ML estimates for known or invented materials (not simulated directly):

We ran ML-r2SCAN on the dysprosium iron germanide Dy$_{2}$Fe$_{3}$Ge (Pmm2) and found that its Poisson's ratio (μ) is 0.278.
We ran ML-r2SCAN+rVV10 on the bismuth magnesium sulfide Bi$_{2}$MgS$_{4}$ (Fd$\bar{3}$m) and found that its Poisson's ratio (μ) is 0.362.
We ran ML-r2SCAN on the barium strontium magnesium nitride BaSrMgN$_{2}$ (C2/m) and found that its Poisson's ratio (μ) is 0.299.
When LaAu$_{2}$Pd$_{4}$Al intermetallic (R$\bar{3}$m) is calculated with ML-r2SCAN, the Poisson's ratio (μ) is 0.378.
When In$_{13}$H$_{8}$Cu$_{2}$N$_{3}$Te$_{4}$ (I$\bar{4}$) is calculated with ML-r2SCAN+rVV10, the Poisson's ratio (μ) is 0.304.
When HoBi$_{2}$O$_{4}$Br (P4/mmm) is calculated with ML-r2SCAN, the Poisson's ratio (μ) is 0.264.
When Rb$_{6}$OBr$_{4}$ (R$\bar{3}$c) is calculated with ML-r2SCAN+rVV10, the Poisson's ratio (μ) is 0.258.
When Hf$_{7}$ScAsN$_{10}$ (P1) is calculated with ML-r2SCAN, the Poisson's ratio (μ) is 0.265.
We ran ML-r2SCAN on Ru4Ag13 (C2/m) and found that its Poisson's ratio (μ) is 0.356.
When SrAcMgAl2Si3O12(OH) (P21/m) is calculated with ML-r2SCAN, the Poisson's ratio (μ) is 0.258.
When C12H12Y2N2O16 (P-1) is calculated with ML-r2SCAN+rVV10, the Poisson's ratio (μ) is 0.293.
We ran ML-r2SCAN on the lanthanum hafnium tantalum oxide LaHfTa$_{3}$O$_{11}$ (C2) and found that its Poisson's ratio (μ) is 0.332.
We ran ML-r2SCAN on Zr$_{2}$CuRh$_{4}$Zn intermetallic (R$\bar{3}$m) and found that its Poisson's ratio (μ) is 0.355.
We ran ML-r2SCAN on Tm2MgAl18GaNiAs (P4mm) and found that its Poisson's ratio (μ) is 0.274.
We ran ML-r2SCAN+rVV10 on C$_{10}$H$_{14}$MgN$_{8}$O$_{2}$ (P$\bar{1}$) and found that its Poisson's ratio (μ) is 0.315.
We ran ML-r2SCAN+U+rVV10 on B(NO3)(O2) (Ia-3) and found that its Poisson's ratio (μ) is 0.311.